Read every value below as a machine-learned estimate of what the stated method would give, not as a calculation or measurement. Some random noise has been added.

The entry for the Cr(110)-on-Pd2Si(10-11) (Fe2P structure) interface carrying B at an areal density of 3.5 nm^-2 (remark: this method has passed no lab check, and failed one on pairs that react) records the ML-estimated r2SCAN+rVV10 relaxed separation energy per unit area as about 3.4 J/m².
In ML-estimated r2SCAN, the work of separation (relaxed, with the impurity staying on whichever surface gives the lower energy) associated with a layer of Pt(001) on a substrate of O-ended delafossite-type PdCoO2(0001) with 0.91 ML of B sandwiched between them (remark: not checked against measurements) is 3.04 J/m2.
Estimated separation energy per unit area (after relaxation, impurity kept on the side that minimizes the energy) for the TiN(001)/HfSi(111) (FeB structure) interface with F at 8.3 atoms per nm² (remark: not checked against measurements) (ML-estimated r2SCAN): about 0.7 J/m².
ML-estimated r2SCAN | TiSi2(111) (C49 structure) covered first with 4.9e14 atoms/cm² of H and then with Al3Sc(111) (remark: not checked against measurements) | relaxed work of separation | about 1.2 J/m²
Method: ML-estimated r2SCAN; property: relaxed film-substrate work of separation; structure: an overlayer of W(110) on orthorhombic perovskite-type LaScO3(100) with Cl at an areal density of 12.0 nm^-2 at the buried interface (remark: not checked against measurements); value: about 0.37 J/m².
For the work of separation of Re(0001)/Pb-ended PbTiO3(100) (tetragonal perovskite structure) with 3.8e14 Mn atoms per square centimetre between film and substrate (remark: this method failed a lab check: a work of adhesion's change between two substrates), ML-estimated r2SCAN+rVV10 yields 2.2 J/m².
Our ML-estimated r2SCAN estimate of the work of separation after relaxation for the interface between Cu(111) and tugarinovite-type MoO2(-101) containing B at a dose of 2.5e14 cm^-2 (remark: not checked against measurements) is 1.2 J/m².
